{"compound": "BaHf3N4", "space_group": "R-3m", "method": "ML-r²SCAN", "cell volume per atom [Å^3/atom]": 13.5}